Surrogate-model predictions

| compound | functional | remark | result |
|---|---|---|---|
| Cr$_{2}$O$_{3}$(0001) [R$\bar{3}$c] covered by AlF$_{3}$(10$\bar{1}$1) [R$\bar{3}$c] | ML-predicted r²SCAN+rVV10 | - | ideal work of separation (W$_{sep}$) 1.21 J m⁻² |
| Mo(110) on SrO(001) (rock salt structure) | ML-predicted r²SCAN+rVV10 | this method failed a lab check: a work of adhesion's change between two substrates | separation work 1.14 J m⁻² |
| PbS(100) [Fm$\bar{3}$m] covered by YSe(100) [Fm$\bar{3}$m] | ML-predicted r²SCAN+rVV10 | this method failed a lab check: work of separation | ideal work of separation (W$_{sep}$) 1.14 J m⁻² |
| CeO$_{2}$(110) [Fm$\bar{3}$m] covered by Si$_{3}$N$_{4}$(10$\bar{1}$0) [P31c] | ML-predicted r²SCAN+rVV10 | - | ideal work of separation (W$_{sep}$) 2.41 J m⁻² |
| AuSn(10$\bar{1}$0) [P6$_{3}$/mmc] covered by V(110) [Im$\bar{3}$m] | ML-predicted r²SCAN+rVV10 | - | ideal work of separation (W$_{sep}$) 3 J m⁻² |
| AlF$_{3}$(10$\bar{1}$4) [R$\bar{3}$c] covered by TaP(001) [I4$_{1}$md] | ML-predicted r²SCAN+rVV10 | this method failed a lab check: work of separation | ideal work of separation (W$_{sep}$) 1.39 J m⁻² |
| Hf$_{5}$Si$_{3}$(10$\bar{1}$0) [P6$_{3}$/mcm] covered by Sn(110) [I4$_{1}$/amd] | ML-predicted r²SCAN+rVV10 | - | ideal work of separation (W$_{sep}$) 2.75 J m⁻² |
| KCl(100) [Fm$\bar{3}$m] covered by CuPN$_{2}$(100) [I$\bar{4}$2d] | ML-predicted r²SCAN+rVV10 | - | ideal work of separation (W$_{sep}$) 0.63 J m⁻² |
| C(111) [Fd$\bar{3}$m] covered by TaB(111) [Cmcm] | ML-predicted r²SCAN+rVV10 | this method failed a lab check: work of separation | ideal work of separation (W$_{sep}$) 5.65 J m⁻² |
| Ta$_{3}$B$_{2}$(100) [P4/mbm] covered by NiSi(011) [Pnma] | ML-predicted r²SCAN+rVV10 | - | ideal work of separation (W$_{sep}$) 5.25 J m⁻² |
| Pm-3m BaMoO3(111) on P41212 SiO2(101) | ML-predicted r²SCAN+rVV10 | this method failed a lab check: work of separation | ideal work of separation (W$_{sep}$) 2.95 J m⁻² |
| CuCrO$_{2}$(1$\bar{1}$02) [R$\bar{3}$m] covered by Pd(110) [Fm$\bar{3}$m] | ML-predicted r²SCAN+rVV10 | this method failed a lab check: work of separation | ideal work of separation (W$_{sep}$) 1.85 J m⁻² |
| Cs$_{2}$S$_{3}$(010) [Cmc2$_{1}$] covered by ZrSiS(001) [P4/nmm] | ML-predicted r²SCAN+rVV10 | this method failed a lab check: work of separation | ideal work of separation (W$_{sep}$) 0.31 J m⁻² |
| Al$_{2}$O$_{3}$(0001) [R$\bar{3}$c] covered by YbPd(111) [Pm$\bar{3}$m] | ML-predicted r²SCAN+rVV10 | this method failed a lab check: work of separation | ideal work of separation (W$_{sep}$) 2.54 J m⁻² |
| GeTe(100) [Fm$\bar{3}$m] covered by AlSb(100) [F$\bar{4}$3m] | ML-predicted r²SCAN+rVV10 | - | ideal work of separation (W$_{sep}$) 0.89 J m⁻² |
| Fd-3m C(110) on C2/c GdNbO4(010) | ML-predicted r²SCAN+rVV10 | - | ideal work of separation (W$_{sep}$) 1.23 J m⁻² |
| Sc$_{4}$C$_{3}$(110) [I$\bar{4}$3d] covered by AlSb(110) [F$\bar{4}$3m] | ML-predicted r²SCAN+rVV10 | - | ideal work of separation (W$_{sep}$) 1.72 J m⁻² |
| Ir(100) [Fm$\bar{3}$m] covered by PdAs$_{2}$(100) [Pa$\bar{3}$] | ML-predicted r²SCAN+rVV10 | - | ideal work of separation (W$_{sep}$) 3.46 J m⁻² |
| Ni(001)/ZrO$_{2}$(110) (polar orthorhombic hafnia type) | ML-predicted r²SCAN+rVV10 | this method failed a lab check: a work of adhesion's change between two substrates | separation work 2.09 J m⁻² |
| TlBiS$_{2}$(10$\bar{1}$4) [R$\bar{3}$m] covered by BaCu$_{2}$S$_{2}$(001) [Pnma] | ML-predicted r²SCAN+rVV10 | - | ideal work of separation (W$_{sep}$) 1.22 J m⁻² |
| I4/mmm In(101) on R3m InSe(0001) | ML-predicted r²SCAN+rVV10 | this method failed a lab check: work of separation | ideal work of separation (W$_{sep}$) 0.31 J m⁻² |
| P4132 Ta3Al2C(110) on Cmcm ScGe(010) | ML-predicted r²SCAN+rVV10 | - | ideal work of separation (W$_{sep}$) 2.72 J m⁻² |
| GeSb$_{2}$Te$_{4}$(0001) [R$\bar{3}$m] covered by KPrS$_{2}$(0001) [R$\bar{3}$m] | ML-predicted r²SCAN+rVV10 | - | ideal work of separation (W$_{sep}$) 0.32 J m⁻² |
| Ca(111)/FeB-structured ZrSi(210) | ML-predicted r²SCAN+rVV10 | this method has passed no lab check, and failed one on pairs that react | separation work 1.8 J m⁻² |
| Mg$_{3}$P$_{2}$O$_{8}$(011) [P2$_{1}$/c] covered by BaI$_{2}$(100) [Pnma] | ML-predicted r²SCAN+rVV10 | - | ideal work of separation (W$_{sep}$) 0.6 J m⁻² |
| Y(0001) on Ti-ended Ti5Si3(10−11) (Mn5Si3 structure) | ML-predicted r²SCAN+rVV10 | this method has passed no lab check, and failed one on pairs that react | separation work 2.84 J m⁻² |
| InVO$_{4}$(010) [Cmcm] covered by BaMoO$_{3}$(111) [Pm$\bar{3}$m] | ML-predicted r²SCAN+rVV10 | this method failed a lab check: work of separation | ideal work of separation (W$_{sep}$) 2.53 J m⁻² |
| Pm-3m PbTiO3(100) on P21/m Bi2In4S9(100) | ML-predicted r²SCAN+rVV10 | - | ideal work of separation (W$_{sep}$) 0.49 J m⁻² |
| Ti$_{4}$O$_{5}$(101) [I4/m] covered by Mo$_{2}$N(101) [I4$_{1}$/amd] | ML-predicted r²SCAN+rVV10 | - | ideal work of separation (W$_{sep}$) 4.17 J m⁻² |
| CsN$_{3}$(112) [I4/mcm] covered by YSi(010) [Cmcm] | ML-predicted r²SCAN+rVV10 | this method failed a lab check: work of separation | ideal work of separation (W$_{sep}$) 1.07 J m⁻² |
| Sb(0001)/anti-CdI2-structured Nb$_{2}$C(01$\bar{1}$2) | ML-predicted r²SCAN+rVV10 | this method has passed no lab check, and failed one on pairs that react | separation work 2.16 J m⁻² |
| Fm-3m Al(111) on P-3m1 CaMg2N2(10-11) | ML-predicted r²SCAN+rVV10 | this method failed a lab check: work of separation | ideal work of separation (W$_{sep}$) 0.98 J m⁻² |